EuRhSn5 shows an ML-estimated elastic constant C11 of around 103 GPa.
Mo3Sb shows an ML-estimated elastic constant C11 of around 318 GPa.